Estimates, from a fitted model

Columns: ML-estimated forbidden gap [eV]; ML-estimated thermal conductivity [W/(m K)]; ML-estimated formation enthalpy [eV/atom]; ML-estimated Debye temperature [K]; ML-estimated bulk modulus [GPa]
AlSbS3Se (P1, no. 1): 2.22 1.40 -0.62 200 19
SrGe0.4Zr0.6O3: 4.82 4.00 -3.26 533 170
Rb0.05Cs0.95Er2AsS7: 2.46 0.82 -1.36 220 30
EuLa2Se4: 1.44 1.04 -2.30 222 64
KMg2BBr2O3: 6.69 2.39 -2.53 261 29
PtSe1.6O0.4 (P-3m1, no. 164): 0.84 4.46 -0.38 207 58
KAl(RuO3)2: 0.86 4.16 -1.84 402 90
HIn(IO3)4: 4.09 1.14 -0.58 221 28
Rb3AuO3: 2.34 1.01 -1.20 180 30
Rb0.95Tl0.05SmS2: 3.41 1.74 -2.08 252 44
Mg2ZnS2.7O0.3: 4.08 2.95 -1.57 365 67
Ag2Hg0.06Cd0.94SnS4: 1.77 0.91 -0.42 202 51
LiHoTm2S5: 2.47 1.30 -2.19 279 65
Ag2Se3.8S0.2GeZn: 1.67 0.469 -0.39 199 51
FePb2O5: 1.43 2.35 -1.23 292 130
SeI: 1.73 0.96 0.02 116 10
CsMn2Br3: 2.82 0.93 -1.26 134 14
CaIn2Se4: 2.16 1.15 -1.09 200 37
RbCd(BS2)3: 3.13 1.46 -0.74 201 17
Ba0.9Sr0.1O: 4.16 1.29 -2.87 288 75
Ba2CuO2Cl2 (I4/mmm): 2.07 2.59 -2.41 262 56
Zn0.7Cd0.3Sc2S4: 2.12 3.05 -1.81 346 90
Cd0.03Zn0.97Se: 2.61 8.6 -0.85 272 63
Ba2LiGaSe4: 2.63 1.20 -1.70 213 39
Cd0.05In0.83Te0.17As0.95: 0.63 2.79 -0.26 218 54
InCuSnSe4 (I-4): 1.08 1.80 -0.49 202 35
Na3PrBSb3O12: 3.59 1.70 -2.22 422 100
RbSnAsS1.25O3.75: 3.00 1.37 -1.53 258 30
Mo0.93W0.07Te2: 0.87 14.6 -0.30 201 38
Mg0.78Zn0.22O: 5.86 10.0 -2.83 781 160
K2Ga2SnSe6: 2.01 0.83 -0.92 175 19
Zn0.4Mg0.6Ga2O4: 4.84 8.2 -2.39 578 190